SrY2Mg2Au4 (P3, no. 143) was studied in ML-r2SCAN (remark: probably metallic, and in good metals electrons carry most of the heat), where its minimum lattice thermal conductivity κ_min equals 0.433 W/m-K. Within ML-r2SCAN, TiRu2Rh (P4/mmm, no. 123) is found to have a B/G of 2.08. Mg2MnSiSe5 (Cmc21) was studied in ML-r²SCAN+rVV10 shifted to the HSE06 gap, where its zero-frequency electronic refractive index equals 2.47. Within ML-r²SCAN+U+rVV10, Cs2AgI4 (I4/mmm, no. 139) is found to have a density of states at the Fermi level with spin-orbit coupling of 0.169 per eV per atom. K4CoMo4O15 (P-1, no. 2) was studied in ML-HSE06, where its estimated lowest direct bandgap equals 4.21 eV. Within ML-r2SCAN, Y8AlNiGe14 (Imm2, no. 44) is found to have an elastic stiffness constant C44 of 49.5 GPa. Fe5RuPt6 (Immm) was studied in ML-r2SCAN, where its transport spin polarization equals 45 %. Sc5Ni2Pt (I4/mcm, no. 140) was studied in ML-r2SCAN, where its absorptive part ε_2 of the complex permittivity for 633 nm light equals 17.0. Dy2Te2S (P-3m1, no. 164) was studied in ML-r2SCAN, where its electron polaron binding energy E_p equals 29 meV. Ba2ThS4 (Pbam, no. 55) was studied in ML-r²SCAN+rVV10, where its T_D equals 235 K. Within ML-r²SCAN+U, LiVO3 (lithium metavanadate) (Pnma, no. 62) is found to have a mean-field critical temperature of 23.1 K. TlCu2BiSe4 (I-42m, no. 121) (300 K) was studied in ML-r2SCAN, where its median v_g of heat-carrying phonons equals 1.219 km/s. Within ML-r2SCAN, La3Fe3CuNiRu2 (Pmmn, no. 59) is found to have an interband imaginary permittivity ε″ at 2 eV of 24.5. ordered Ba2Mg1.5Zn4.5Te6S3 (P21/m, no. 11) was studied in ML-r²SCAN0, of the electrons alone, at long wavelengths, where its Δn equals 0.208. The (100) surface of LiGaGe2O6 (C2/c) (from the bulk band edges) was studied in ML-HSE06, where its CBM depth below vacuum equals 4.18 eV. SrGa2Sc2 (I4/mmm, no. 139) was studied in ML-r2SCAN, where its density of states at the Fermi level equals 0.478 per eV per atom. P4/mmm FePt(001) on Fd-3m CoAl2O4(110) was studied in ML-r²SCAN+rVV10 with HSE06 band edges (remark: this method failed a lab check), where its p-type barrier height equals 2.40 eV. Ge2N2S6 (Pc) (at 300 K) was studied in ML-r²SCAN+rVV10, where its percent 4-phonon contribution to τ⁻¹ of heat-carrying phonons equals 19.1. Within ML-r2SCAN, Zr3V2Ir (Cmmm) is found to have a spin polarisation P(E_F) of -5 %. Within ML-r²SCAN+U+rVV10, Sr4Co7O14 (R3, no. 146) is found to have an energy by which FM order is favored over the best competing order of -38 meV per magnetic atom. Ti2VGa2C5 (I4/m, no. 87) was studied in ML-r2SCAN, where its mean imaginary part of the interband dielectric function from 800 to 2500 nm equals 23.5. Within ML-r2SCAN, Mn15Re9Os3Ru5 (P63/mmc, no. 194) is found to have an interband imaginary permittivity ε″ at 3 eV of 25.4. InIrGe (P4/mmm, no. 123) was studied in ML-r2SCAN, where its lowest bare plasma energy over all polarisations equals 5.79 eV. La5Si3P (P63/mcm) was studied in ML-r2SCAN, where its reflectance at a wavelength of 450 nm equals 45.5 %.